A fitted model's guesses for materials that may not exist

ML-DFT (r2SCAN) run on Hf10Bi6C5N12 [P-3m1], neutral vacancy on the N sublattice, at the N-rich extreme finished: defect formation energy = 3.28 eV